Values estimated by a neural network for possibly hypothetical materials (not calculations):

Compound, Functional, Remark, Elastic modulus [GPa]
non-crystalline B25Ni25Ta37W13, ML-r2SCAN meta-GGA, a learned potential made the glass; the modulus is about 15% above a fully relaxed glass's, 217
Ti0.6Al0.32Zr0.08O1.84 glass, ML-r2SCAN+rVV10, a learned potential made the glass, 137
Sn0.65Zn0.28Ga0.07O1.685 glass, ML-r2SCAN+rVV10, a learned potential made the glass, 122
amorphous Ge44W38Zn18 oxide, ML-r2SCAN+rVV10, a learned potential made the glass, 42.7
amorphous Hf53Si31Zr16 oxynitride with 23% N, ML-r2SCAN+rVV10, a learned potential made the glass, 135
Pb0.46Al0.31Si0.23O1.385 glass, ML-r2SCAN+rVV10, a learned potential made the glass, 49.0
In0.56Ga0.18Mg0.15Ta0.11O1.535 glass, ML-r2SCAN+rVV10, a learned potential made the glass, 111
Li15S29Te56 glass, ML-r2SCAN+rVV10, a learned potential made the glass, 21.5
"ZrLaOxNy glass (Zr:La = 54:46, O:N = 25:75)", ML-r2SCAN+rVV10, a learned potential made the glass, 99
Ge14Se74Te12 glass, ML-r2SCAN+rVV10, a learned potential made the glass, 13.6
Al0.72Si0.2Zr0.08O1.64 glass, ML-r2SCAN+rVV10, a learned potential made the glass, 133
"ZnO–SnO2–SiO2 glass (59 mol% ZnO, 27 mol% SnO2, 14 mol% SiO2)", ML-r2SCAN+rVV10, a learned potential made the glass, 102
Hf0.43Nb0.3Al0.14Mg0.13O1.95 glass, ML-r2SCAN+rVV10, a learned potential made the glass, 122
Si0.68C0.32 glass (density 2.230 g/cm³), ML-r2SCAN+rVV10, a learned potential made the glass, 130
"ZrYBOxNy glass (Zr:Y:B = 47:35:18, O:N = 55:45)", ML-r2SCAN+rVV10, a learned potential made the glass, 121
Sn0.5In0.29Si0.15W0.06O1.915 glass, ML-r2SCAN+rVV10, a learned potential made the glass, 105
Al0.75Si0.14Y0.11O1.57 glass, ML-r2SCAN+rVV10, a learned potential made the glass, 133
amorphous Si65B17La14Zr4 oxynitride with 54% N, ML-r2SCAN+rVV10, a learned potential made the glass, 122
amorphous Hf37La31Al25Zr7 oxynitride with 77% N, ML-r2SCAN+rVV10, a learned potential made the glass, 122
amorphous As36Te36S28, ML-r2SCAN+rVV10, a learned potential made the glass, 17.8
B19N15Zr66 glass, ML-r2SCAN meta-GGA, a learned potential made the glass; the modulus is about 15% above a fully relaxed glass's, 129
amorphous Hf90Lu10 oxynitride with 85% N, ML-r2SCAN+rVV10, a learned potential made the glass, 169
amorphous Ga41Sn27Zn17In15 oxide, ML-r2SCAN+rVV10, a learned potential made the glass, 117
amorphous Si44Ba30B26 oxide, ML-r2SCAN+rVV10, a learned potential made the glass, 46.9
As25Se53Te22 glass, ML-r2SCAN+rVV10, a learned potential made the glass, 15.5
Ge8Sb56Te36 glass, ML-r2SCAN+rVV10, a learned potential made the glass, 26.2
Sn0.59W0.41O2.41 glass, ML-r2SCAN+rVV10, a learned potential made the glass, 75
As5S58Sb28Te9 glass, ML-r2SCAN+rVV10, a learned potential made the glass, 19.4
As36Ge36Se28 glass, ML-r2SCAN+rVV10, a learned potential made the glass, 35.1
amorphous As86Mg14 oxynitride with 52% N, ML-r2SCAN+rVV10, a learned potential made the glass, 75
"NbAlOxNy glass (Nb:Al = 93:7, O:N = 90:10)", ML-r2SCAN+rVV10, a learned potential made the glass, 82
B4H32Si45Zr19 glass (density 2.523 g/cm³), ML-r2SCAN+rVV10, a learned potential made the glass, 136